Surrogate-model predictions for materials that may not exist (not first-principles results):

ZnSn2F6 (space group P-3), (0001) surface
functional: ML-r2SCAN
ionization potential: 6.01 eV

WSSe monolayer (S side down) contacted by yttrium (0001)
functional: ML-r2SCAN+rVV10 with HSE06 band edges
remark: this method failed a lab check
electron barrier: 0.61 eV

cadmium telluride/HgₓCd₁₋ₓTe (x = 0.4375) heterojunction grown on CdS(001)
functional: ML-HSE06 with spin–orbit coupling
remark: this method failed a lab check
hole barrier from the first layer into the second: -0.24 eV

orthorhombic CrPtO₄ (space group Cmmm)
functional: ML-r2SCAN
predicted band gap: 0.00 eV

orthorhombic Al₄BaO₇ (space group Pmn2₁), chlorine on the oxygen site (Cl_{O})
functional: ML-HSE06
remark: further charges may be stable
transition level above valence band (0/-1): 5.61 eV

PdGa on an InGaAs₂ (110) substrate
functional: ML-r2SCAN
interface energy: 0.86 J/m²

CrFe/amorphous hafnium silicate stack
functional: ML-r2SCAN
remark: a learned potential made the glass; this method failed a lab check
effective work function: 4.29 eV

orthorhombic Ba₄Sb₂GeS₁₁ (space group Cmc2₁)
functional: ML-r2SCAN+rVV10
energy of formation: -1.37 eV per atom

monoclinic Ga₅Ti₆Sc₉O₅ (space group C2/m)
functional: ML-r2SCAN
remark: without LO-TO splitting
top optical phonon: 520 cm⁻¹

silver molybdate (111) (Fd3̄m)/titanium dioxide (101) (I4₁/amd)
functional: ML-r2SCAN+rVV10 with HSE06 band edges
valence offset (film less substrate): 1.28 eV

monoclinic NiZnAg₂O₄ (space group P2/c), neutral vacancy on the oxygen sublattice (V_{O}), O-rich
functional: ML-r2SCAN+U
defect formation energy: 1.74 eV

cubic Sn₃CaTe₄ (space group I4̄3m)
functional: ML-r2SCAN+rVV10
mean lattice thermal conductivity with one isotope of each element at 300 K by the Boltzmann equation in r2SCAN: 0.92 W/(m K)

barium stannate (110) (Pm3̄m) with a hafnium tritelluride (001) (P2₁/m) overlayer
functional: ML-r2SCAN+rVV10 with HSE06 band edges
remark: this method failed a lab check
electron barrier: 0.06 eV

hexagonal W₂Ni₃Be₂Ti₂Th₃ (space group P6̄2m)
functional: ML-r2SCAN
shear modulus: 42.6 GPa

Zn2SiO4 (space group Pnma), (011) surface, from the bulk band edges
functional: ML-r2SCAN
ionization potential: 7.56 eV

largely disordered BeSn/amorphous hafnium oxide stack, with 4.5 interfacial O atoms per nm²
functional: ML-r2SCAN
remark: a learned potential made the glass; this method failed a lab check
effective work function: 3.88 eV